Within ML-r²SCAN+rVV10, C4H14Br2Mg2 [P2_1/c] is found to have an electron effective mass m* of 0.63 m0.
Within ML-r²SCAN+rVV10, C20H18N4NiO6 [P-1] is found to have an electron effective mass m* of 6.4 m0.
Hf3H8BrFO2 [P2_1/c] was studied in ML-r²SCAN+rVV10, where its electron effective mass m* equals 2.06 m0.
Within ML-r²SCAN, over all directions, KAlO2 (potassium aluminate) [I-42d] is found to have an electron effective mass m* of 0.45 m0.
BaSrHfS4 [I4mm] was studied in ML-r²SCAN+rVV10, where its electron effective mass m* equals 0.30 m0.
K2CdCl3F [Immm] was studied in ML-r²SCAN+rVV10, where its electron effective mass m* equals 0.49 m0.
Li4RhGeO6 [C2] was studied in ML-r2SCAN, where its electron effective mass m* equals 10.4 m0.
Within ML-r2SCAN, Ac2Sc3H5O10 [Pmn21] is found to have an electron effective mass m* of 2.01 m0.